1. BaMnPO4F2(100) slab [P21/c], from the bulk band edges: ML-HSE IP 7.15 eV
2. PbFe2Os2O10H2(20-1) slab [C2/m], from the bulk band edges: ML-HSE IP 6.29 eV
3. SnInCo3S2(0001) slab [R-3m], from the bulk band edges: ML-HSE IP 5.09 eV
4. VNb2Mn2Y3Ca4O18(010) slab [P-1], from the bulk band edges: ML-r2SCAN+U IP 4.68 eV
5. WNiSe2Cl2(0001) slab [P3m1], from the bulk band edges: ML-r2SCAN+rVV10 IP 5.38 eV
6. Ga2SeTe2(100) slab [I41md], from the bulk band edges: ML-HSE IP 5.57 eV
7. CePdF6(3-1-21) slab [R-3], from the bulk band edges: ML-r²SCAN IP 7.85 eV
8. VNiBiO5(010) slab [P-1], from the bulk band edges: ML-HSE IP 7.80 eV
9. SiB5C [Cm], (001) surface, from the bulk band edges: ML-HSE IP 6.05 eV
10. CuBa2TeO6(112) slab [I4/m], from the bulk band edges: ML-r²SCAN IP 5.95 eV
11. Ni2Ge3O8(001) slab [C2/m], from the bulk band edges: ML-r2SCAN+U IP 6.84 eV
12. AlGaAsP(11-20) slab [R3m], from the bulk band edges: ML-HSE IP 5.64 eV
13. Cr2AgF7(021) slab [C2/c], from the bulk band edges: ML-HSE IP 8.06 eV
14. Mg3AcSb3(01-18) slab [R-3], from the bulk band edges: ML-r2SCAN+rVV10 IP 4.32 eV
15. Al5AgTe8(103) slab [P-42m], from the bulk band edges: ML-r2SCAN+rVV10 IP 5.33 eV
16. CdGe7Te8(11-20) slab [R3m], from the bulk band edges: ML-r2SCAN+rVV10 IP 4.71 eV
17. AgI3O8(112) slab [I-4], from the bulk band edges: ML-r²SCAN IP 6.26 eV
18. K2Sc2USe6 [C2/m], (101) surface, from the bulk band edges: ML-r2SCAN+rVV10 IP 4.53 eV
19. BaGeF6 (barium fluorogermanate) [R-3m], (01-12) face, from the bulk band edges: ML-HSE IP 10.54 eV
20. CaO (burnt lime) [Fm-3m], (311) face, from the bulk band edges: ML-HSE IP 4.78 eV
21. In2CaAs2(10-14) slab [R-3m], from the bulk band edges: ML-HSE IP 3.38 eV
22. GaCd2AlLi2P4(013) slab [I212121], from the bulk band edges: ML-r2SCAN+rVV10 IP 4.97 eV
23. BeCu2GeSe4(110) slab [I-42m], from the bulk band edges: ML-r²SCAN IP 5.32 eV
24. Ca3LaI6Br3 [P-3m1], (10-10) surface, from the bulk band edges: ML-r²SCAN IP 6.71 eV
25. RbCrSe3Br [P21/c], (001) surface, from the bulk band edges: ML-HSE IP 5.69 eV
26. chalcopyrite GaInSb2(112) slab, from the bulk band edges: ML-r2SCAN+rVV10 IP 4.64 eV
27. TiInBF6(001) slab [C2/c], from the bulk band edges: ML-HSE IP 5.61 eV
28. BaSnO3 (barium metastannate) [R-3m], (10-14) face, from the bulk band edges: ML-HSE IP 7.00 eV
29. CdS [P63mc], (10-10) surface, from the bulk band edges: ML-HSE IP 6.76 eV
30. C6H4N2O7(101) slab [P21], from the bulk band edges: ML-r²SCAN IP 7.01 eV
31. CsNbO3 (cesium metaniobate) [P-1], (001) face, from the bulk band edges: ML-HSE IP 5.05 eV